This document contains no calculations or measurements, only machine-learned estimates of what each named method would give. Some random noise has been added.

Method: surrogate r2SCAN; property: work of separation (relaxed separated slabs minus the joined interface, per unit area, with the impurity on its preferred side); structure: Ru(0001) bonded to PdCoO₂(011̄2) (delafossite type) with sulfur at a dose of 1.3e15 cm^-2 in between (remark: not checked against measurements); value: 0.41 J/m².
The total binding energy (neutral cluster relative to all its separate neutral parts, positive if bound) for the vacancy-dopant cluster Mg2BiV in diamond-cubic germanium (No. 227), according to surrogate HSE06, is 4.7 eV.
For interstitial vanadium added to a vacancy whose nearest neighbours include one Sb in Si (remark: all defects neutral), surrogate HSE06 gives the interstitial trapping energy as 2.8 eV.
[surrogate r2SCAN] The dopant segregation energy (best interface site relative to the semiconductor interior, negative if the interface is preferred) for boron on a host lattice site where CaGe₂ (CaSi2 type) meets Si(111) (remark: an idealized interface) is about 0.4 eV.
